ML estimates for known or invented materials (not simulated directly)

TiAsY₂ [P4/mmm] / ML-r2SCAN / estimated band-gap energy: 0.00 eV
Sc5Ga3 [P63/mcm] / ML-r2SCAN / estimated band-gap energy: 0.00 eV
TaOF [P4/mmm] / ML-r²SCAN+rVV10 / estimated band-gap energy: 0.00 eV
Zr₂TeSeS₃O₃ [Pnma] / ML-optB86b-vdW / estimated band-gap energy: 0.72 eV
ZnPtAl [Cmcm] / ML-r2SCAN / estimated band-gap energy: 0.00 eV
CaBe₈N₆ [I4/mmm] / ML-r2SCAN / estimated band-gap energy: 2.96 eV
GaCu3Bi4H28C23O9 [P2] / ML-r²SCAN+rVV10 / estimated band-gap energy: 1.71 eV
Mn₅Al₅Ir₃Pd₅Rh₂ [Cm] / ML-r2SCAN / estimated band-gap energy: 0.00 eV
MoZr₂C₃ [P2₁/c] / ML-r²SCAN+rVV10 / estimated band-gap energy: 0.00 eV
SeO [P-3m1] / ML-r²SCAN+rVV10 / estimated band-gap energy: 0.27 eV
Hf₃Al₉InHg₃O₂₄ [C2/c] / ML-r2SCAN / estimated band-gap energy: 2.63 eV
Na₂MgH₄ [I4₁/acd] / ML-r2SCAN / estimated band-gap energy: 4.16 eV